Please note that all values here are machine-learned estimates of the indicated method's results, not actual calculations or measurements. Some random noise has been added.

Surrogate DFT-r2SCAN | the Mo (110)/NbB (111) (CrB structure) boundary decorated with an amount of N equivalent to 0.33 ML (remark: not checked against measurements) | impurity-modified work of separation | about 3.7 J/m2
In the case of Se on a host lattice site at the interface between BaGe₆ and Si (110) (remark: an idealized interface), the interface segregation energy (lowest-energy interface site minus semiconductor bulk site) from surrogate DFT-r2SCAN is -1.8 eV.
For the complex formed by a bismuth dopant on a silicon site and copper at an interstitial site in zinc-blende Si₀.₅Ge₀.₅ (alloy in an ordered configuration), the binding energy (positive if they attract) (between neutral defects) at the surrogate DFT-HSE06 level of theory is about 0.2 eV.
For a complex of hydrogen in an interstitial position and a palladium-for-silicon substitution in zinc-blende SiGe (#216, atomically ordered alloy), the surrogate DFT-HSE06 association energy (neutral pair from neutral constituents, positive if bound) is 2.3 eV.
The surrogate DFT-r2SCAN value of the segregation energy per dopant atom for a single Mn interstitial at the buried interface of TiNi₂Ga (relaxed from COD 1522461)-covered Ge (110) (remark: an idealized interface) is about -2.5 eV.
